Values estimated by a neural network for materials that may not exist (not simulated directly):

At the ML-DFT (r2SCAN) level, the (101̄) surface of CoRhSe₃ (C2/m) shows an E_surf of 0.45 J/m².